# Surrogate-model predictions for possibly hypothetical materials

Ta<sub>6</sub>ThLa<sub>4</sub>B<sub>6</sub>N<sub>7</sub> (space group R-3m, #166)
functional: ML-r²SCAN
G: 135 GPa